At the ML-r2SCAN+rVV10 with HSE06 band edges level, monolayer TiS3 on Ru(11-20) (remark: this method failed a lab check) shows an electron barrier of 0.07 eV.

At the ML-hybrid DFT (HSE06) level, Br1 Cl7 Mg1 Sn3 [#84] shows an estimated band gap of 3.78 eV.

At the ML-DFT (r2SCAN) level, a PdCd gate electrode on Al₂O₃ (remark: a learned potential made the glass; this method failed a lab check) shows an effective work function of 4.19 eV.

At the ML-DFT (r2SCAN) level, a solid solution of nitrogen in ruthenium at a temperature of 900 K shows a free energy of segregation to grain boundaries of -1.08 eV.

At the ML-r2SCAN with HSE06 band edges level, an YGa₂ contact on SiGe(110) (remark: this method failed a lab check) shows an electron barrier of 0.59 eV.

According to ML-DFT (r2SCAN), P2 Pt6 Sr1 [#205] has a formation energy of -0.71 eV/atom.

At the ML-DFT (r2SCAN) level, Ti4Nb2Bi3S3 [C2/c] shows a formation energy of -0.83 eV/atom.

At the ML-r2SCAN+rVV10 with HSE06 band edges level, monolayer GaTe on Zr(0001) (remark: this method failed a lab check) shows an electron barrier of 0.78 eV.

At the ML-DFT (r2SCAN) level, Os1 S32 Sn15 [#8] shows a bulk modulus of 35.3 GPa.

At the ML-r2SCAN+rVV10 level, the (011) surface of Ca2SnTe3 [Immm] shows an ionization potential of 4.68 eV.

At the ML-DFT (r2SCAN) level, Pt2Sc [I4/mmm] shows a plasma frequency of 5.77 eV.

At the ML-DFT (r2SCAN) level, the (131) surface of K2Cd2OSe2 [C2/m] (from the bulk band edges) shows an ionization potential of 4.73 eV.

According to ML-DFT (r2SCAN), Ge2 Mn1 Ni1 Sb4 Sc4 [#29] has a plasma frequency of 2.25 eV.

At the ML-DFT (r2SCAN) level, PaSb4 [Cmmm] shows a formation energy of -0.28 eV/atom.

At the ML-DFT (r2SCAN) level, As8 Bi2 Cr2 O17 [#10] (remark: without LO-TO splitting) shows a highest zone-center phonon of 851 cm-1.

According to ML-r2SCAN+U, As2 Mg1 O6 [#142] has an estimated band gap of 2.94 eV.